## Y8GeAs3Se4 (R-3m, No. 166)
ML-r2SCAN results
shear modulus: 53 GPa

## MoCu3O6 (C2/c, No. 15)
ML-r2SCAN results
shear modulus: 34 GPa

## Hg2BaRb4Te6 (I4/mcm, No. 140)
ML-r2SCAN+rVV10 results
shear modulus: 11 GPa

## Al2ZnN2Te (Cc, No. 9)
ML-r2SCAN results
shear modulus: 65 GPa

## Cu2Ag2PtPd2 (C2/m, No. 12)
ML-r2SCAN results
shear modulus: 45 GPa

## Zr2Sc5FeCo4Si5 (P4/mmm)
ML-r2SCAN results
shear modulus: 83 GPa

## BiI3 (Cmcm, No. 63)
ML-r2SCAN+rVV10 results
shear modulus: 8 GPa

## MnY2SbO7 (Imma, No. 74)
ML-r2SCAN+U results
shear modulus: 92 GPa

## Ni5Y2La3O10 (P4/mmm, No. 123)
ML-r2SCAN results
shear modulus: 63 GPa

## K6Li4CdGa3Sb3As4 (P1)
ML-r2SCAN results
shear modulus: 18 GPa

## Rh4NbTiIn4 (Cmmm, No. 65)
ML-r2SCAN results
shear modulus: 55 GPa

## CaTa2S6 (C2/m)
ML-r2SCAN+rVV10 results
shear modulus: 22 GPa